Machine-learning estimates, not calculations

Q: What does estimated r2SCAN+rVV10 give for tetragonal Ba$_{2}$PbO$_{4}$ (001) on cubic GeTe (111)?
A: The work of separation is 1.2 J/m2.